Zn2SnTe4 (I-42m)
functional: ML-DFT-r2SCAN
average LTC at 300 K excluding isotope scattering, from r2SCAN Boltzmann transport calculations: 4.3 W/(m K)

La3Sc5O12 (Ia-3d)
functional: ML-DFT-r2SCAN
average LTC at 300 K excluding isotope scattering, from r2SCAN Boltzmann transport calculations: 3.9 W/(m K)

SrMgTe2 (P-3m1), at 300 K
functional: ML-r2SCAN+rVV10
κ_lat without phonon-isotope scattering: 2.86 W/(m K)

Ag2SiS3 (Cc), temperature: 300
functional: ML-DFT-r2SCAN
average LTC at 300 K excluding isotope scattering, from r2SCAN Boltzmann transport calculations: 0.39 W/(m K)